Sr2LaTi4Ge3 [P-4m2] by ML-r2SCAN meta-GGA -> interband ε2 (5 eV) 7.12
amorphous Co77Ca23 by ML-r2SCAN meta-GGA (remark: a learned potential made the glass) -> mean bond length 2.821 Å
ZrNb3O6 [R-3], 300 K by ML-r2SCAN meta-GGA -> median free path (heat carriers) 132 nm
Ba4SnAs4 [P4_2/nmc] by ML-r2SCAN+SOC -> conduction spin splitting coefficient α 0.0000 eV Å